# Predictions of a model fitted to DFT for possibly hypothetical materials (not calculations)

When VPd3 on 3C-SiC(001) is calculated with ML-r²SCAN, the specific interface energy γi is 1.05 J/m2.